Compound, Space group, System, Functional, Remark, Result
monoclinic Na2SSe3SiZn(010) surface, Pc, from the bulk band edges, ML-HSE06 hybrid DFT, -, VBM depth below vacuum 6.0 eV
R-3m KHoS2(0001)/R-3m Al4C3(0001) interface, -, -, ML-r2SCAN+rVV10 with HSE06 band edges, 4f levels left out, band offset VBM(KHoS2) − VBM(Al4C3) 1.6 eV
tetragonal As2KNaZn2, P4/mbm, point defect Ge(As), ML-r2SCAN+rVV10 with HSE06 band edges, further charges may be stable, (0/-) defect level above the top of the valence band 0.1 eV
amorphous As43Sb5Te52, -, -, ML-r2SCAN+rVV10, a learned potential made the glass, Young's modulus (Y) 20 GPa
amorphous Ca₀.₈₄Y₀.₁₆O₀.₁₆₃N₀.₆₁₂, -, -, ML-r2SCAN meta-GGA, a learned potential made the glass, static dielectric constant 16
monoclinic Ba2Na3Te6Y, C2/m, -, ML-r2SCAN+rVV10, -, estimated Eg 0.1 eV
amorphous Si82P18 oxynitride with 59% N, -, -, ML-r2SCAN with HSE06's shift, a learned potential made the glass; this method failed a lab check, estimated E_Tauc 5.0 eV
"Fm-3m ScSe(100) on C2/c ZrMo2O8(001), fit 2", -, -, ML-r2SCAN+rVV10 with HSE06 band edges, this method failed a lab check, Ec − EF at the interface 0.4 eV
Ga2O3(01−12) (corundum type) covered by Cr(110), -, -, ML-r2SCAN+rVV10 with HSE06 band edges, -, Ec − EF at the interface 0.7 eV
"SnO2–SiO2–ZnO glass (49 mol% SnO2, 35 mol% SiO2, 16 mol% ZnO)", -, -, ML-r2SCAN meta-GGA, a learned potential made the glass, static dielectric constant 10
orthorhombic In2Pt2RhY3Zn, Amm2, -, ML-r2SCAN meta-GGA, -, estimated Eg 0.0 eV
amorphous Si71La24Y5 oxide, -, -, ML-HSE06 hybrid DFT, a learned potential made the glass, estimated Eg including tail states 5.8 eV
cubic In2MgSb, Fm-3m, -, ML-PBEsol + spin-orbit coupling, -, intrinsic resistivity at 300 K 25 μΩ cm
hexagonal AsNiPd(10-10) surface, P-62m, -, ML-r2SCAN meta-GGA, -, vacuum work function 4.8 eV
triclinic Si3Zr5, P-1, -, ML-r2SCAN meta-GGA, without LO-TO splitting, highest Γ-point phonon frequency 378 cm^-1
cubic Au18HfSc2Ta4Zr2, Fm-3m, -, ML-r2SCAN meta-GGA, -, plasma frequency 3.1 eV